Properties predicted by machine learning for materials that may not exist.

ML-r2SCAN+rVV10 run on TiN(001)–HfO2(001) (baddeleyite structure) interface (remark: this method failed a lab check) finished: interfacial work of separation = 1.40 J/m2
ML-r2SCANh run on MoZn2O5 in C2/m finished: ε∞ = 3.47